Approximate values from a learned model for possibly hypothetical materials:

We ran ML-DD-RSH-CAM on a missing F atom in monoclinic UCl3F (C2/m) (remark: further charges may be stable) and found that its (+/0) defect level above the top of the valence band is 2.84 eV.
When trigonal Sr3Al2AsO9 (P-3m1) is calculated with ML-r2SCAN meta-GGA, the formation energy is -2.67 eV/atom.
When Ta vacancy (v_Ta) diffusion in orthorhombic Ta (Cmcm) (path: the easiest) is calculated with ML-r²SCAN on a learned potential's paths, the diffusion energy barrier is 0.68 eV.
When Al0.14Te0.76Se0.1 glass is calculated with an ML model of a learned potential, the mass density (ρ) is 5.27 g/cm^3.
We ran ML-r²SCAN+rVV10 on the titanium–gadolinium anti-site defect pair in orthorhombic Ba6GdTiAs3S12 (Ibam) (charge: 0) and found that its total energy change on exchanging the positions of two nearby atoms is 1.51 eV.
We ran ML-r2SCAN meta-GGA on the Al(B) alloy at 750 K and found that its GB segregation free energy is -0.77 eV.
We ran ML-r2SCAN meta-GGA on tetragonal La2Fe4ZnAs3 (P-4m2) and found that its B0 is 96 GPa.
When Al6Ge5(10-11) with a BeSe(110) overlayer is calculated with ML-r²SCAN+rVV10 with HSE06 band edges, the valence band offset of BeSe with respect to Al6Ge5 is -1.74 eV.